ML-r²SCAN predicts that Ru3La5Sb2 (I213, No. 199) has a K_0 of 72 GPa.

ML-r²SCAN predicts that Tc3PdTl12F28 (Immm, No. 71) has a K_0 of 28.1 GPa.

ML-r²SCAN gives RuAg3Si8P12 (P1) a K_0 of 96 GPa.

ML-r²SCAN predicts that MgMn3Al2Pd3Pt3 (P63/mmc) has a K_0 of 152 GPa.